Machine-learning estimates, not calculations

Task: estimate the ML-predicted r2SCAN+rVV10 result for monoclinic Ta2Te3 (20-1) on a Cu3Au-type VIr3 (100) substrate.
Answer: work of interfacial separation 1.84 J m-2

Task: estimate the ML-predicted r2SCAN+rVV10 result for the molybdenum disilicide-structured MoSi2 (001)/La (001) interface (remark: this method has passed no lab check, and failed one on pairs that react).
Answer: work of separation (WoS) 3.22 J m-2

Q: What does ML-predicted r2SCAN+rVV10 give for face-centered cubic Al (100) on a cubic Li2AgSb (100) substrate (remark: this method failed a lab check: work of separation)?
A: The work of interfacial separation is 1.24 J m-2.

Q: What does ML-predicted r2SCAN+rVV10 give for face-centered cubic Pb (111) on a hexagonal YSi2 (11-20) substrate?
A: The work of interfacial separation is 1 J m-2.

Task: estimate the ML-predicted r2SCAN+rVV10 result for the N-terminated δ-MoN-structured MoN (11−20)/Bi (0001) interface (remark: this method has passed no lab check, and failed one on pairs that react).
Answer: work of separation (WoS) 0.52 J m-2

Task: estimate the ML-predicted r2SCAN+rVV10 result for hexagonal V2AlC (0001) on a cubic ZnTe (110) substrate (remark: this method failed a lab check: work of separation).
Answer: work of interfacial separation 2.34 J m-2

Task: estimate the ML-predicted r2SCAN+rVV10 result for cubic ScAl3 (100) on a body-centered cubic Li (111) substrate.
Answer: work of interfacial separation 1.95 J m-2

Task: estimate the ML-predicted r2SCAN+rVV10 result for trigonal Ta2C (0001) on a tetragonal TiAlN2 (001) [rock salt (100)] substrate.
Answer: work of interfacial separation 3.04 J m-2

Task: estimate the ML-predicted r2SCAN+rVV10 result for Ca(001) on TiSi2(111) (C54 structure) (remark: this method has passed no lab check, and failed one on pairs that react).
Answer: work of separation (WoS) 1.99 J m-2

Q: What does ML-predicted r2SCAN+rVV10 give for hexagonal Cr2AlC (0001) on a hexagonal SrPd5 (0001) substrate?
A: The work of interfacial separation is 4.97 J m-2.

Task: estimate the ML-predicted r2SCAN+rVV10 result for cubic HfRu (100) on an orthorhombic SrZnO2 (100) substrate (remark: this method failed a lab check: work of separation).
Answer: work of interfacial separation 2.23 J m-2

Q: What does ML-predicted r2SCAN+rVV10 give for hexagonal MnSb (10-10) on a tetragonal LaOF (100) substrate (remark: this method failed a lab check: work of separation)?
A: The work of interfacial separation is 1.02 J m-2.

Task: estimate the ML-predicted r2SCAN+rVV10 result for cubic V3Ge (110) on a cubic Rb2S (110) substrate (remark: this method failed a lab check: work of separation).
Answer: work of interfacial separation 1.12 J m-2

Task: estimate the ML-predicted r2SCAN+rVV10 result for cubic Mo3Si (100) on a tetragonal TaP (001) substrate.
Answer: work of interfacial separation 5.62 J m-2

Task: estimate the ML-predicted r2SCAN+rVV10 result for P21/c Pt5Se4(001) on Pm-3m Ti3AlC(110).
Answer: work of interfacial separation 3.81 J m-2

Q: What does ML-predicted r2SCAN+rVV10 give for hexagonal Mg (10-11) on an orthorhombic PtGe (001) substrate?
A: The work of interfacial separation is 2.21 J m-2.

Q: What does ML-predicted r2SCAN+rVV10 give for tetragonal Ti5Te4 (100) on a γ-Ca2GeO4 (010) substrate (remark: this method failed a lab check: work of separation)?
A: The work of interfacial separation is 0.74 J m-2.

Task: estimate the ML-predicted r2SCAN+rVV10 result for trigonal MgCl2 (0001) on a trigonal Ge2Sb2Te5 (0001) substrate.
Answer: work of interfacial separation 0.19 J m-2

Q: What does ML-predicted r2SCAN+rVV10 give for face-centered cubic Pd (110) on a rhombohedral B6As (10-11) substrate (remark: this method failed a lab check: work of separation)?
A: The work of interfacial separation is 3.65 J m-2.

Q: What does ML-predicted r2SCAN+rVV10 give for cubic LaTe (100) on a SiO2 (001) (P41212) substrate (remark: this method failed a lab check: work of separation)?
A: The work of interfacial separation is 1.96 J m-2.

Q: What does ML-predicted r2SCAN+rVV10 give for I4/mmm MoSi2(101) on P21/m HfS3(001) (remark: this method failed a lab check: work of separation)?
A: The work of interfacial separation is 0.77 J m-2.

Q: What does ML-predicted r2SCAN+rVV10 give for cubic LaMg2 (111) on a hexagonal Hf (0001) substrate?
A: The work of interfacial separation is 2.53 J m-2.

Task: estimate the ML-predicted r2SCAN+rVV10 result for enargite-type Cu3PSe4 (010) on a tetragonal Dy2O2Te (101) substrate.
Answer: work of interfacial separation 0.6 J m-2

Task: estimate the ML-predicted r2SCAN+rVV10 result for body-centered cubic Li (110) on a cubic Ir (100) substrate.
Answer: work of interfacial separation 3.87 J m-2

Task: estimate the ML-predicted r2SCAN+rVV10 result for monoclinic TaSb2 (001) on a tetragonal Mo5Ge3 (101) substrate.
Answer: work of interfacial separation 3.63 J m-2

Q: What does ML-predicted r2SCAN+rVV10 give for cubic BaSnO3 (110) on a B1 LiF (100) substrate?
A: The work of interfacial separation is 0.52 J m-2.

Q: What does ML-predicted r2SCAN+rVV10 give for face-centered cubic Pt (111) on a trigonal CaMg2Bi2 (10-11) substrate (remark: this method failed a lab check: work of separation)?
A: The work of interfacial separation is 2.07 J m-2.

Task: estimate the ML-predicted r2SCAN+rVV10 result for tetragonal TaAs (101) on a cubic MgSe2 (100) substrate (remark: this method failed a lab check: work of separation).
Answer: work of interfacial separation 1.78 J m-2

Q: What does ML-predicted r2SCAN+rVV10 give for NiAs-type RhTe (10-10) on a tetragonal LaCuOSe (102) substrate (remark: this method failed a lab check: work of separation)?
A: The work of interfacial separation is 0.52 J m-2.

Q: What does ML-predicted r2SCAN+rVV10 give for rhombohedral Ti8C5 (0001) on a full-Heusler Co2FeAl (111) substrate?
A: The work of interfacial separation is 4.79 J m-2.

Q: What does ML-predicted r2SCAN+rVV10 give for Pm-3m CoGa(110) on Pnma SnSe(100) (remark: this method failed a lab check: work of separation)?
A: The work of interfacial separation is 0.99 J m-2.

Q: What does ML-predicted r2SCAN+rVV10 give for F-43m NiMnSb(110) on Pm-3m YPd3(110)?
A: The work of interfacial separation is 3.25 J m-2.